Machine-learning estimates for materials that may not exist (not first-principles results).

[ML-r²SCAN+rVV10 with HSE06 band edges] orthorhombic Ni3B(010) on rhombohedral CuGaO2(01-12) (remark: this method failed a lab check): electron barrier = 0.98 eV
[ML-r2SCAN] GeO2–ZrO2–Al2O3 glass (61.2 mol% GeO2, 36.7 mol% ZrO2, 2 mol% Al2O3) (remark: a learned potential made the glass): static dielectric constant = 11.3